Machine-learning estimates, not calculations

At the estimated r2SCAN+rVV10 level, the tetragonal V$_8$N (100)/hexagonal Zr$_5$Al$_3$C (10$\bar{1}$0) interface shows a work of separation W$_{sep}$ of 4.2 J/m2.
According to estimated r2SCAN+rVV10, the tetragonal ThOTe (001)/hexagonal KSnAs (10$\bar{1}$0) interface has a work of separation W$_{sep}$ of 0.45 J/m2.
According to estimated r2SCAN+rVV10, Pm-3m NdHg(110) on I4/mcm Mo2B(101) has a work of separation W$_{sep}$ of 3.03 J/m2.
According to estimated r2SCAN+rVV10, Cmce Bi2TeO6(010) on Pm-3m PbTiO3(100) has a work of separation W$_{sep}$ of 1.67 J/m2.
According to estimated r2SCAN+rVV10, the cubic TiN (100)/hexagonal Ho (0001) interface has a work of separation W$_{sep}$ of 2.47 J/m2.
According to estimated r2SCAN+rVV10, a film of Ag (001) on 4H-structured SiC (11$\bar{2}$0) (remark: this method failed its lab check) has a work of separation W$_{sep}$ of 1.89 J/m2.
At the estimated r2SCAN+rVV10 level, P4/nmm CaHI(001) on I4/mmm Ca4As2O(101) shows a work of separation W$_{sep}$ of 0.3 J/m2.
At the estimated r2SCAN+rVV10 level, the tetragonal MoSi$_2$ (001)/hexagonal LiO (10$\bar{1}$0) interface (remark: this method failed a lab check: work of separation) shows a work of separation W$_{sep}$ of 0.69 J/m2.
At the estimated r2SCAN+rVV10 level, R-3m PtCoO2(01-12) on Fm-3m Cu(100) shows a work of separation W$_{sep}$ of 2.45 J/m2.
According to estimated r2SCAN+rVV10, Pmmn Cu3Al(100) on Pnnm RuP2(010) (remark: this method failed a lab check: work of separation) has a work of separation W$_{sep}$ of 2.47 J/m2.
According to estimated r2SCAN+rVV10, the cubic ZrN (100)/tetragonal CoSn$_2$ (100) interface has a work of separation W$_{sep}$ of 1.55 J/m2.
According to estimated r2SCAN+rVV10, Fm-3m Co2FeAl(110) on Fd-3m MgAl2O4(100) (remark: this method failed a lab check: work of separation) has a work of separation W$_{sep}$ of 1.51 J/m2.